Surrogate-model predictions

Compound  Functional  Remark  Work of separation [J/m^2]
film of PtAl(110) on ZrNi3(10-11)  surrogate r2SCAN+rVV10  -  3.74
film of Gd2BiO2(001) on CoSn2(110)  surrogate r2SCAN+rVV10  -  2.22
Fm-3m TaC(100) on P-3m1 Er2O2Se(0001)  surrogate r2SCAN+rVV10  this method failed a lab check: work of separation  1.6
RuAl(110) on TiAl-terminated Ti3AlN(001) (antiperovskite type)  surrogate r2SCAN+rVV10  this method has passed no lab check, and failed one on pairs that react  4.02
film of Nb2B3(010) on Ti2N(110)  surrogate r2SCAN+rVV10  -  3.94
Pt3Sn(111) on SrO(110) (rock salt type)  surrogate r2SCAN+rVV10  this method failed a lab check: a work of adhesion's change between two substrates  1.61
film of Fe3Si(100) on WC(10-10)  surrogate r2SCAN+rVV10  -  6.02
film of VP(10-10) on Ba2ZrS4(001)  surrogate r2SCAN+rVV10  this method failed a lab check: work of separation  0.54
film of LaRh(010) on TaIr3(100)  surrogate r2SCAN+rVV10  -  3.32
film of bcc W(111) on NaYS2(0001)  surrogate r2SCAN+rVV10  this method failed a lab check: work of separation  0.75
Cmcm NbB(001) on R-3c Ti2O3(0001)  surrogate r2SCAN+rVV10  -  2.94
film of AlB2(10-11) on LuMg(110)  surrogate r2SCAN+rVV10  -  2.74
film of MoB2(01-12) on Ba3P4(010)  surrogate r2SCAN+rVV10  this method failed a lab check: work of separation  2.15
film of V3B4(001) on AgInS2(101)  surrogate r2SCAN+rVV10  this method failed a lab check: work of separation  2.23
film of DyH2(110) on CoPt(100)  surrogate r2SCAN+rVV10  -  3.36
film of Ba3In2O6(001) on RbHoS2(0001)  surrogate r2SCAN+rVV10  -  0.24